Formula & Symmetry & Theory & Result \\
\hline
Ba(HF2)2 & Fddd & ML-r²SCAN & c-axis hole effective mass 9.6 m0 \\
O2Ag5Mg4 & Fmmm & ML-r²SCAN & wavelength of the dip in reflectivity 480 nm \\